All values below are estimates from a machine-learned model of what the named method would give, not calculations or measurements. Some random noise has been added.

When Bi on N's site next to W on Ga's site in wurtzite GaN (P63mc) is treated with estimated HSE06 hybrid DFT, the binding energy (positive if they attract) (between neutral defects) is about 0.8 eV.
Density functional theory with estimated HSE06 hybrid DFT puts the binding energy of the complex (neutral defects, > 0 is attractive) for the Sb-Ti pair (Sb_N–Ti_i) in β-silicon nitride at -0.05 eV.
The association energy (neutral pair from neutral constituents, isolated defects minus complex) for zirconium at the lanthanum position complexed with the molybdenum interstitial (Zr_La–Mo_i) in rhombohedral perovskite LaAlO3, according to estimated HSE06 hybrid DFT, is 2.65 eV.
For a vacancy of O next to interstitial vanadium in hexagonal La2O3 (P-3m1), estimated HSE06 hybrid DFT gives the binding energy (positive if they attract) (between neutral defects) as about 1.7 eV.
Modelling the Li interstitial complexed with the Zn interstitial in corundum (Al2O3) with estimated HSE06 hybrid DFT, one finds that the E_bind (positive means attraction) for neutral pair from neutral constituents is about -0.4 eV.
Within the estimated HSE06 hybrid DFT approximation, the binding energy (neutral defects, isolated defects minus complex) for the As_Zn–Au_Zn center in ZnSe (zinc selenide) takes the value about 2.1 eV.
For Pt on Zn's site next to Ta on Ga's site in InGaZnO4 (P2/m, an ordered alloy), we find the estimated HSE06 hybrid DFT binding energy (positive if they attract) (between neutral defects) to be 0.7 eV.
In the case of one vanadium atom adsorbed on the sheet paired with Ni at a site normally held by Mo at nearest-neighbour distance in monolayer MoS2, the neutral-pair binding energy from estimated HSE06 hybrid DFT is about 4.64 eV.
Note on the sulfur–sodium complex (S_O–Na_i) in rhombohedral LAO: association energy for neutral defects (positive = bound) with estimated HSE06 hybrid DFT is about 0.3 eV.
For Sr on Si's site next to interstitial Li in 4H-SiC (P63mc), estimated HSE06 hybrid DFT gives the pair binding energy (neutral pair from neutral constituents, positive if bound) as 2.9 eV.
Based on estimated HSE06 hybrid DFT, the binding energy (positive if they attract) (between neutral defects) for Ge on Zr's site next to interstitial Na in monoclinic ZrO2 (P21/c) is estimated at 1.0 eV.
Entry for a Cu–P defect pair (Cu_i–P_O) in fluorite CeO2: estimated HSE06 hybrid DFT complex binding energy (positive if bound) for neutral defects = about 2.5 eV.
According to estimated HSE06 hybrid DFT, the complex binding energy for neutral defects (energy released on pairing) for N on Se's site next to interstitial S in 2H-WSe2 (P63/mmc) equals about 1.80 eV.
Note on the arsenic–palladium complex (As(Si)–Pd(Hf)) in tetragonal HfSiO4 (I4_1/amd, no. 141): complex binding energy (energy released on pairing) for neutral pair from neutral constituents with estimated HSE06 hybrid DFT is 5.9 eV.
Applied to the Pt–Co complex (Pt(In)–Co(Ga)) in CuAu-type In0.5Ga0.5As (compositionally ordered alloy), estimated HSE06 hybrid DFT gives the association energy (neutral defects, positive means attraction) as 0.1 eV.
Our estimated HSE06 hybrid DFT estimate of the binding energy (positive if they attract) (between neutral defects) for the W-Cr pair (W_Be–Cr_i) in bromellite (BeO) is about 1.1 eV.
With the estimated HSE06 hybrid DFT functional, the association energy for neutral pair from neutral constituents (positive if bound) for interstitial Mo next to interstitial Zn in 2H-WS2 (P63/mmc) works out to about 2.7 eV.
